Estimates from a network trained on simulations for real and hypothetical materials

Cr3Mn2Si2 in R3m was studied in ML-r2SCAN, where its cohesive energy equals 3.8 eV/atom.
KRbBa2I6 in R3 was studied in ML-r²SCAN+rVV10, where its cohesive energy equals 3.4 eV/atom.
Ba2MgAl3CrGaN8 in P1, no. 1 was studied in ML-r²SCAN+rVV10, where its cohesive energy equals 5.0 eV/atom.
NaCsHfCl6 in P-31c, no. 163 was studied in ML-r²SCAN+rVV10, where its cohesive energy equals 4.1 eV/atom.
LiGa2SbO2 in P63mc, no. 186 was studied in ML-r²SCAN+rVV10, where its cohesive energy equals 4.0 eV/atom.
Within ML-r2SCAN, CuGaAl in P4/nmm, no. 129 is found to have a cohesive energy of 3.6 eV/atom.
Within ML-r2SCAN, La3TaO7 in P-1, no. 2 is found to have a cohesive energy of 7.3 eV/atom.
Be23Ge5N22 in Pmm2, no. 25 was studied in ML-r2SCAN, where its cohesive energy equals 5.2 eV/atom.
Within ML-r²SCAN+rVV10, FrRb2Sb in Fm-3m, no. 225 is found to have a cohesive energy of 1.9 eV/atom.
Mg2SiRuWO10 in Fmmm, no. 69 was studied in ML-r²SCAN+rVV10, where its cohesive energy equals 5.6 eV/atom.
Within ML-r2SCAN, ordered MgAl0.5Ga2.5 in Pbam, no. 55 is found to have a cohesive energy of 2.7 eV/atom.
Within ML-r²SCAN+rVV10, KAg2VS4 in Ama2, no. 40 is found to have a cohesive energy of 3.8 eV/atom.
Gd3Sc2V5InAsO24 in P1 was studied in ML-r2SCAN, where its cohesive energy equals 6.1 eV/atom.
Pt2Pd4Al3 in P4/mmm, no. 123 was studied in ML-r2SCAN, where its cohesive energy equals 5.1 eV/atom.
Within ML-r2SCAN, GaAlSn in P21/m, no. 11 is found to have a cohesive energy of 3.1 eV/atom.
Cs2ThZnP3N5 in P4/nmm, no. 129 was studied in ML-r2SCAN, where its cohesive energy equals 4.4 eV/atom.
As6Si4O13F2 in P-1, no. 2 was studied in ML-r²SCAN+rVV10, where its cohesive energy equals 5.1 eV/atom.
Within ML-r2SCAN, Ca2ScRuO6 in Fm-3m, no. 225 is found to have a cohesive energy of 5.8 eV/atom.
Within ML-r²SCAN+rVV10, Ag2InSrO6 in P-1, no. 2 is found to have a cohesive energy of 4.0 eV/atom.
Within ML-r2SCAN, Ti8Be3Nb2B17 in C2/c, no. 15 is found to have a cohesive energy of 6.5 eV/atom.
Within ML-r2SCAN, Cd3BeS4 in Pmn21, no. 31 is found to have a cohesive energy of 3.2 eV/atom.
Rb3NpSn2S6 in Cmmm, no. 65 was studied in ML-r²SCAN+rVV10, where its cohesive energy equals 4.0 eV/atom.
In2CO in C2/c, no. 15 was studied in ML-r2SCAN, where its cohesive energy equals 4.3 eV/atom.
Ca3PdGa in Cmcm, no. 63 was studied in ML-r2SCAN, where its cohesive energy equals 3.1 eV/atom.